Formula & Symmetry & System & Theory & Remark & Result \\
\hline
indium(110) [I4/mmm]/molybdenum ditelluride (0001) [P6$_{3}$/mmc] & - & - & ML-r²SCAN+rVV10 & this method failed a lab check & separation work 0.41 J m⁻² \\
NiPt5 & Cmmm & - & ML-r²SCAN & - & G 79 GPa \\
In0.4375Al0.375Ga0.1875As/MgSe on GaAs(001) & - & - & ML-HSE06 with spin–orbit coupling & this method failed a lab check & hole barrier from In$_{0.4375}$Al$_{0.375}$Ga$_{0.1875}$As into MgSe 1.76 eV \\
BeSiN$_{2}$ & P3m1, no. 156 & - & ML-r²SCAN & - & G 179 GPa \\
LaSc2Te2AsSe & R3c & interstitial As, in the growth that favours it most & ML-r²SCAN+rVV10 with HSE06 band edges & further charges may be stable & energy of defect formation with the Fermi level at the gap centre 2.05 eV \\
melt-quenched amorphous tantalum magnesium oxide (Ta$_{0.81}$Mg$_{0.19}$O$_{2.215}$) & - & - & ML-r²SCAN+rVV10 & a learned potential made the glass & density 7.22 g/cc \\
(11-1) LaSbO$_{4}$ surface & P2/c, no. 13 & - & ML-r²SCAN & - & VBM depth below vacuum 6.79 eV \\
C2H9N4O4P & Cc & - & ML-r²SCAN+rVV10 & - & electron effective mass 7.3 m_e \\
CaFe$_{4}$O$_{7}$ & Pmn2$_{1}$, no. 31 & Co$_\text{Fe}$ & ML-HSE06 & further charges may be stable & trap level E$_{t}$ − E$_{v}$ (0/-1) 2.28 eV \\
(101) YInSe$_{3}$ surface & P2$_{1}$/m, no. 11 & from the bulk band edges & ML-HSE06 & - & VBM depth below vacuum 6.39 eV \\
melt-quenched amorphous Se-Te-Ge (29 at.% Te and 15 at.% Ge, balance Se) & - & - & ML-r²SCAN & a learned potential made the glass & static dielectric constant 14.4 \\
TiAl2 on CdTe(110) & - & - & ML-r²SCAN & - & interfacial energy σ 1.07 J m⁻² \\